- Y<sub>10</sub>Te<sub>3</sub>Ru<sub>4</sub>Se (space group Cmce): ML-r²SCAN+rVV10 spin polarisation of the current 2 %
- ZrSe<sub>2</sub>(0001) deposited on hexagonal CdSe(11-20): ML-r²SCAN+rVV10 interface dipole (ID) 0.0 eV